{"formula": "SrSe", "sg": "Fm3̄m, #225", "case": "Sb-on-Se substitution (SbSe)", "xc": "ML-r2SCAN+rVV10 with HSE06 band edges", "remark": "further charges may be stable", "(0/-) defect level above the top of the valence band [eV]": 1.36}
{"formula": "RbKMoS₄", "sg": "P2₁/m, #11", "xc": "ML-r2SCAN+rVV10", "predicted E_gap [eV]": 1.74}
{"formula": "SrHf₂La₂Se₅", "sg": "R3̄m, #166", "xc": "ML-DFT (r2SCAN)", "compression modulus [GPa]": 80}
{"formula": "C₂H₆P₂S₆", "sg": "P2₁/c, #14", "case": "interstitial C (Cᵢ)", "xc": "ML-DD-RSH-CAM", "remark": "further charges may be stable", "(0/-) defect level above the top of the valence band [eV]": 3.15}
{"formula": "DyMg₅Bi₄", "sg": "P3̄m1, #164", "xc": "ML-DFT (r2SCAN)", "plasma energy ħω_p [eV]": 2.24}
{"formula": "TiAl(101)/B₂O₃(011̄1) (trigonal boria type) interface", "xc": "ML-r2SCAN+rVV10 with HSE06 band edges", "φBn [eV]": 3.05}
{"formula": "Y₆Mg₄Zn₃Sb₂", "sg": "P3̄1m, #162", "xc": "ML-DFT (r2SCAN)", "predicted E_gap [eV]": 0.00}
{"formula": "CrCu₇Si₂O₁₃", "sg": "P1̄, #2", "xc": "ML-GW (G0W0@r2SCAN)", "predicted E_gap [eV]": 1.41}
{"formula": "monolayer GeS on Pt(111)", "xc": "ML-r2SCAN+rVV10", "unrelaxed work of separation W_sep [J/m^2]": 2.30}
{"formula": "K₂Cu₃Se₂Br", "sg": "R3̄m, #166", "xc": "ML-hybrid DFT (HSE06)", "predicted E_gap [eV]": 2.52}
{"formula": "Hf₄CuSi₄ in contact with ZnO(0001)", "xc": "ML-r2SCAN with HSE06 band edges", "remark": "this method failed a lab check", "φBn [eV]": -0.90}
{"formula": "Si₂₈.₃B₃.₅Mg₃.₁O₆₅ glass", "xc": "ML-r2SCAN+rVV10", "remark": "a learned potential made the glass", "dens. [g/cc]": 2.24}